# Approximate values from a learned model

ML-r2SCAN+rVV10 run on SmRh(100)/Cu₃VS₄(100) interface (remark: this method failed a lab check) finished: interfacial work of separation = 2.28 J/m^2
ML-r2SCAN+rVV10 run on GeCl₅(110) surface (I4/m, tetragonal), from the bulk band edges finished: valence band maximum below the vacuum level = 7.90 eV
ML-r2SCAN+rVV10 with HSE06 band edges run on Rb₂Se(111) deposited on GaAs(110) finished: band offset VBM(Rb₂Se) − VBM(GaAs) = 0.78 eV
ML-r²SCAN run on K2ZnF5 (P4/mmm) finished: estimated electronic band gap = 0.24 eV
ML-r2SCAN+rVV10 run on KAg₂PrI₆ (C2, monoclinic) finished: effective mass of a hole (m*_h) = 1.26 m_e
ML-r²SCAN run on CsBiMo2O8 (P2/c) finished: bulk modulus K = 35.9 GPa
ML-r2SCAN with HSE06 band edges run on spinel magnesium scandium sulfide, substitutional chlorine on the sulfur site (ClS) (remark: further charges may be stable) finished: charge-state transition level (0/+) referenced to the VBM = 2.58 eV
ML-r²SCAN run on Zr5H4 (P-1), (113) surface finished: γ_surf = 1.58 J/m^2